Q: What does ML-r2SCAN shifted to the HSE06 gap give for Au₅CsRb₄ (space group P4/mmm)?
A: The birefringence value (Δn) at λ = 589 nm is 0.036.

Task: estimate the ML-DFT-r2SCAN result for In₅IrNiY (space group P2/m).
Answer: E_coh (SOC) 3.66 eV/atom

Q: What does ML-DFT-r2SCAN give for MgPtRhY (space group F4̄3m)?
A: The energy of the lowest plasmon mode is 12.4 eV.

Q: What does ML-r2SCAN+D4 give for TaZnTe3 (space group P321)?
A: The crystallographic density Dx is 7.50 g/cm3.

Task: estimate the ML-r2SCAN+U shifted to the HSE06 gap result for W3Si2O13 (space group P31m).
Answer: estimated absorption onset relative to the band gap 0.271 eV

Q: What does ML-DFT-r2SCAN give for CuCaW2O8 (space group C2/c)?
A: The 11 component of the elastic stiffness tensor in Voigt notation is 172 GPa.

Task: estimate the ML-r2SCAN+U result for Co₇Li₃O₃₉P₉Sr₆ (space group P1).
Answer: highest zone-centre LO frequency 1182 1/cm

Q: What does ML-DFT-r2SCAN give for Cu₄La₂PtTi₃ (space group P4̄m2)?
A: The atomization energy per atom is 4.61 eV/atom.

Task: estimate the ML-DFT-r2SCAN result for AlHfMg₂Rh₄ (space group P4/mmm).
Answer: estimated Eg^SOC 0.00 eV

Task: estimate the ML-r2SCAN+U result for O₇P₂Sn (space group R3̄) (at 300 K).
Answer: median τ of heat-carrying phonons 8.7 ps

Q: What does ML-DFT-r2SCAN give for Al₂CaSi₁₂Sn₂Y (space group R3̄m)?
A: The bulk resistivity times mean free path along the axis where the product is largest is 143 ×10⁻¹⁶ Ω m².

Task: estimate the ML-r2SCAN+rVV10 shifted to the HSE06 gap result for Cs57MnTe7As15 (space group P-3m1).
Answer: photon energy at which the direct absorption coefficient reaches 10 μm⁻¹ 1.77 eV

Task: estimate the ML-r2SCAN shifted to the HSE06 gap result for AgO₅PSn (space group C2/c).
Answer: photon energy at which the direct absorption coefficient reaches 1 μm⁻¹ 4.13 eV

Q: What does ML-DFT-r2SCAN give for AcCuS₂ (space group Pnma)?
A: The 33 component of the elastic stiffness tensor in Voigt notation is 108 GPa.

Task: estimate the ML-DFT-r2SCAN result for HfWRu2 (space group P-4m2).
Answer: average volume per atom 15.9 Å³/atom

Task: estimate the ML-DFT-r2SCAN result for AgNaO₅Sc₂ (space group Cmcm).
Answer: estimated SOC-corrected minimum direct gap 1.32 eV